Surrogate-model predictions

ML-r²SCAN+rVV10 gives R-3m AgScO2(0001) on R-3m B6O(01-12) a separation work of 1.7 J/m2.
ML-r²SCAN+rVV10 predicts that a Cu3TaSe4(100) [P-43m]/SrO(100) [Fm-3m] stack has a separation work of 0.9 J/m2.
ML-r²SCAN+rVV10 gives a CuAu3(111) [Pm-3m]/ZnO(0001)A [P63mc] stack (remark: this method failed a lab check: work of separation) a separation work of 1.5 J/m2.
ML-r²SCAN+rVV10 gives Mo(110) in contact with HfSi(210) (remark: this method has passed no lab check, and failed one on pairs that react) an ideal work of separation (W_sep) of 4.1 J/m2.